ML estimates for known or invented materials

When amorphous 78.7SiO$_{2}$·14.9SrO·6.4B$_{2}$O$_{3}$ is calculated with ML-r2SCAN+rVV10 (remark: a learned potential made the glass), the formation energy is -2.98 eV/atom.